crystal; symmetry; system; theory; remark; result
tetragonal HoGa; I4/mmm; -; ML-DFT (r2SCAN); -; ε_2 at 5 eV excluding the intraband (Drude) term 9
Y4Zn2Fe2S3O9; Cc; -; ML-DFT (r2SCAN); -; Young's modulus 109 GPa
triclinic Sr3B2O6; P1; -; ML-DFT (r2SCAN); -; energy separation between the two lowest conduction bands 1.1 eV
Ba2Fe2Al3; C2/m; -; ML-DFT (r2SCAN); -; ratio of bulk modulus to shear modulus 1.8
triclinic C18H32N8O6MnS4; P-1; -; ML-r2SCAN with spin–orbit coupling; -; conduction-band spin splitting 0 meV
monoclinic Mg2Tl2Se6; Pm; -; ML-r2SCAN+rVV10 shifted to the HSE06 gap; -; long-wavelength birefringence 0.7
orthorhombic LaSc4S6; Cmcm; -; ML-DFT (r2SCAN); -; position of the reflectivity dip 559 nm
Cs2AgP; Cmcm; at 300 K; ML-r2SCAN+rVV10; -; percentage contribution of tunneling to thermal conductivity 10
monoclinic Zr6NAs2; P2/m; -; ML-DFT (r2SCAN); -; ratio of bulk modulus to shear modulus 1.9
trigonal Ge2As2Se5 (01-13) surface; P-3m1; -; ML-r2SCAN+rVV10; -; direction-averaged surface stress (tensile positive) 0.0 N/m
hexagonal Y3InGa3Pb2; P63mc; -; ML-DFT (r2SCAN); -; cohesive energy E_c 3.7 eV/atom
amorphous Si60Al16Co13B11 oxide; -; -; ML-r2SCAN+rVV10; a learned potential made the glass; avg. bond length 1.66 Å